ML-r2SCAN with HSE06 band edges predicts that vanadium on the Ge site in GeC (P63mc) (remark: further charges may be stable) has a (+/0) defect level above the top of the valence band of 1.10 eV.
ML-HSE06 gives As on In's site in LiInGaGeAs (R3m) (remark: further charges may be stable) a (+/0) defect level above the top of the valence band of 0.32 eV.